Surrogate-model predictions (not calculations):

| Compound | Space group | System | Theory | E<sub>f</sub> [eV] |
|---|---|---|---|---|
| Sr<sub>5</sub>Sn<sub>5</sub>As<sub>2</sub> | C2/m, monoclinic | neutral arsenic-site vacancy (V<sub>As</sub>), arsenic-rich environment | ML-r2SCAN+rVV10 | 1.50 |